Machine-learning estimates for real and hypothetical materials (not first-principles results):

- HfNNb2 (P63/mmc, no. 194), (10-10)-oriented surface: ML-r2SCAN WF 3.98 eV
- amorphous Hf84Al14La2 oxynitride with 25% N: ML-r²SCAN+rVV10 (remark: a learned potential made the glass) density ρ 9.07 g/cm3
- As9BeMg2 (Im-3, no. 204): ML-r2SCAN E_form -0.13 eV/atom
- CaGa2Rh4Si (R-3m, no. 166), interchange of one Rh atom and one Ga atom, charge: 0: ML-r2SCAN defect formation energy E_form of a closely spaced antisite pair 2.39 eV